# Predictions of a model fitted to DFT for known or invented materials

[ML-r2SCAN] Ca11CdO12 [P4/mmm], (101) surface: surface energy = 1.0 J/m2